Machine-learning estimates, not calculations

crystal  functional  remark  interfacial work of separation [J m-2]
TiSi(210) [Pnma]/InTaO4(010) [P2/c]  ML-r2SCAN+rVV10  this method failed a lab check: work of separation  1.79
Ti2AlN(0001) [P6_3/mmc]/TiB2(10-11) [P6/mmm]  ML-r2SCAN+rVV10  -  4.72